Predictions of a model fitted to DFT for materials that may not exist (not first-principles results).

Crystal; Space group; Case; Theory; Result
cubic TiVMoRh; F-43m; -; ML-PBEsol; ΔE_f -0.40 eV/atom
monoclinic Zr2Nb4In3C3; C2/c; migration of the niobium vacancy, path: the easiest; ML-r2SCAN on a learned potential's paths; diffusion barrier 4.13 eV